Crystal, Symmetry, Functional, Drude plasma energy ħΩ_p [eV]
AuPt43Pd2Co7Al7, "P3m1, trigonal", ML-r²SCAN, 3.43